Approximate values from a learned model for possibly hypothetical materials.

ML-DFT-r2SCAN gives AlSb(100) surface (space group P2_13) an ionization potential of 5.05 eV.

ML-DFT-r2SCAN gives Ti5Tl (space group Cmmm) a shear modulus of 51 GPa.

ML-r2SCAN+rVV10 predicts that amorphous Sn47Nb37Y16 oxynitride with 45% N (remark: a learned potential made the glass) has a formation energy of -1.78 eV/atom.

ML-DFT-HSE06 predicts that Ca2OTe (space group Pmmn) has a predicted band gap of 2.61 eV.

ML-DFT-r2SCAN predicts that Ti24Ge3C8 (space group Cmmm) has a mean linear thermal expansion at 300 K of 6.5 ppm/K.

ML-DFT-r2SCAN gives ScRh3 (space group Pmc2_1) a bulk modulus of 202 GPa.

ML-HSE06 with spin–orbit coupling predicts that ZrTiS4 (space group P2/m) has an electron effective mass of 0.66 m_e.

ML-DD-RSH-CAM predicts that a F_O center in CuSi2O5 (space group C2/m) (remark: further charges may be stable) has a transition level above valence band (+1/0) of 4.79 eV.

ML-DFT-r2SCAN predicts that Zr2Be4Nb6Fe3P9 (space group R-3m) has a formation energy of -0.84 eV/atom.

ML-DFT-r2SCAN predicts that Dy3ReO7 (space group C222_1) has a mean linear thermal expansion at 300 K of 5.2 ppm/K.

ML-HSE06 with spin–orbit coupling predicts that the junction between Al0.25Ga0.75As0.5Sb0.5 and In0.75Al0.25As0.25P0.75, (001) orientation, at the in-plane lattice constant of InP (remark: this method failed a lab check) has an electron barrier from the first layer into the second of -0.19 eV.

ML-r2SCAN+rVV10 predicts that the (21-1) surface of CuAc2H6SeCl (space group P21/c) has a surface energy of 0.61 J/m2.

an ML model of a dielectric-dependent hybrid with spin–orbit coupling gives the junction between β-Al0.75Ga1.25O3 and β-Al0.75In0.25GaO3, (010) orientation, at the in-plane lattice constant of β-Al0.25Ga1.75O3 (remark: this method failed a lab check) an electron barrier from the first layer into the second of -0.28 eV.

ML-r2SCAN+rVV10 gives Sc3AlBr3 (space group I4_132) a formation energy of -1.28 eV/atom.

ML-r2SCAN+rVV10 with HSE06 band edges gives a Sn_Cu center in CuAlSnSe4 (space group I-4) (remark: further charges may be stable) a transition level above valence band (+1/0) of 1.52 eV.

ML-HSE06 with spin–orbit coupling predicts that the junction between In0.8125Ga0.1875As0.375P0.625 and In0.125Ga0.875As0.375Sb0.625, (001) orientation, at the in-plane lattice constant of InP (remark: this method failed a lab check) has a hole barrier from the first layer into the second of -0.80 eV.